# Approximate values from a learned model for known or invented materials (not simulated directly)

| compound | space group | case | method | remark | result |
|---|---|---|---|---|---|
| Mn₇Rb₃SnTe₁₁Y₃ | Cmcm, no. 63 | V(Mn) defect | ML-r2SCAN+rVV10 with HSE06 band edges | further charges may be stable | acceptor ionization energy (0/1−) 0.4 eV |
| CaBi2O4 | Pnma | Ca migration by the vacancy mechanism, charge: 2, path: the easiest | ML-HSE06 on a learned potential's paths | - | activation barrier for hopping 1.2 eV |
| amorphous Co55Fe15Hf20Nb10 | - | - | ML-DFT-r2SCAN | a learned potential made the glass | density (d) 10.5 g/cm^3 |
| Gd3Si5 on AlN(10-10) | - | - | ML-DFT-r2SCAN | - | interfacial energy γ 1.6 J/m2 |
| CuZn3InS5 | P1 | Li on Zn's site | ML-r2SCAN with HSE06 band edges | further charges may be stable | acceptor ionization energy (0/1−) 0.2 eV |
| scandium aluminum carbide (Sc₃AlC₂) | P6₃/mmc, no. 194 | aluminum vacancy migration, path: the easiest | ML-r2SCAN on a learned potential's paths | - | activation barrier for hopping 0.8 eV |
| scandium titanium arsenide (ScTi₄As₅) | P3̄m1, no. 164 | - | ML-r2SCAN+rVV10 | - | estimated band gap 0.0 eV |
| Ba₃Ag₂Sn₄ intermetallic | C2/m, no. 12 | - | ML-DFT-r2SCAN | - | compression modulus 39 GPa |
| 1L ZrSe₂/Pt₃Sn (111) | - | - | ML-r2SCAN+rVV10 with HSE06 band edges | this method failed a lab check | n-SBH 0.3 eV |
| titanium phosphide (Ti₃P) | P4₂/n, no. 86 | - | ML-DFT-r2SCAN | - | ΔE_f -0.9 eV atom⁻¹ |
| lead tin oxide (Pb₂SnO₄) | Pbam, no. 55 | V(O) defect, in the growth regime where the defect forms most readily | ML-r2SCAN with HSE06 band edges | further charges may be stable | defect formation energy with E_F halfway between the VBM and CBM 0.7 eV |
| BeGeTe(0001) | P321, no. 150 | - | ML-DFT-r2SCAN | - | surface energy σ 0.5 J/m2 |
| Ni2Ga3 on InAlAs2(001) | - | - | ML-r2SCAN with HSE06 band edges | this method failed a lab check | n-SBH 0.6 eV |
| lithium manganese cesium fluoride (LiMnCsF₆) | P4₂nm, no. 102 | - | ML-PBEsol+U | - | high-frequency relative permittivity 2.5 |
| bismuth europium oxide (Bi₃EuO₆) | P2/m, no. 10 | - | ML-DFT-r2SCAN | - | high-frequency relative permittivity 5.8 |
| Cmce LaOS (110)/Fm3̄m BaSe (100) junction | - | - | ML-r2SCAN+rVV10 with HSE06 band edges | - | valence-band edge of LaOS above that of BaSe 0.6 eV |
| amorphous Sb64Mo31P5 oxide | - | - | ML-r2SCAN+rVV10 | a learned potential made the glass | Young's modulus (Y) 59 GPa |
| BrFHf₂Mg₆N₆ | Fm3̄m, no. 225 | - | ML-DFT-r2SCAN | - | high-frequency relative permittivity 5.7 |
| iron yttrium oxide (Fe₄Y₆O₁₅) | R3, no. 146 | - | ML-DFT-r2SCAN | - | shear modulus μ 63 GPa |
| zirconium titanium oxide (ZrTiO₄) | P2₁/c, no. 14 | (101) surface | an ML model of the study of adsorption in HSE06+D4 (starting from r2SCAN+rVV10's structures) | - | adsorption energy ΔE_H calculated with HSE06+D4 0.1 eV |
| potassium in nickel at 550 K | - | - | ML-DFT-r2SCAN | - | GB segregation free energy -2.0 eV |
| Al₆O₁₆SeSr₄ | I4̄3m, no. 217 | - | ML-DFT-HSE06 | - | high-frequency relative permittivity 2.5 |
| copper tantalum oxide (Cu₃TaO₄) | Pmn2₁, no. 31 | (110) surface | ML-r2SCAN+U+rVV10 | - | IP 5.3 eV |
| Ba₄FN₂ | R3̄m, no. 166 | - | ML-r2SCAN+rVV10 | without LO-TO splitting | highest-frequency Γ mode without LO–TO splitting 363 cm^-1 |
| Ca₉H₁₈O₁₇Te | Cm, no. 8 | - | ML-G0W0 with spin-orbit coupling | - | estimated band gap 5.6 eV |
| Y2Fe8Co9 | P63/mmc | - | ML-DFT-r2SCAN | - | shear modulus μ 60 GPa |
| tin selenide (Sn₅Se₇) | P1̄, no. 2 | - | ML-r2SCAN+rVV10 | - | compression modulus 29 GPa |
| Al₀.₆₂₅Ga₀.₃₇₅As₀.₈₇₅Sb₀.₁₂₅/Al₀.₁₈₇₅Ga₀.₈₁₂₅As on ZnTe(110) | - | - | ML-HSE06 + SOC | this method failed a lab check | valence-band edge of Al₀.₆₂₅Ga₀.₃₇₅As₀.₈₇₅Sb₀.₁₂₅ above that of Al₀.₁₈₇₅Ga₀.₈₁₂₅As -0.1 eV |
| CaGe₂Li₄N₆Sr₂ | Cm, no. 8 | - | ML-DFT-r2SCAN | - | shear modulus μ 60 GPa |
| interface between Hf₃Rh₅ and GaP (110) | - | - | ML-DFT-r2SCAN | - | interfacial energy γ 0.7 J/m2 |
| Sr₂LaAu₂Al₇ intermetallic | R3̄m, no. 166 | - | ML-DFT-r2SCAN | - | ΔE_f -0.5 eV atom⁻¹ |
| O₇Si₂Zn₃ | C222₁, no. 20 | - | ML-DFT-r2SCAN | - | average lattice thermal conductivity κ_L at 300 K without isotope scattering (Boltzmann transport equation, r2SCAN) 10 W/(m K) |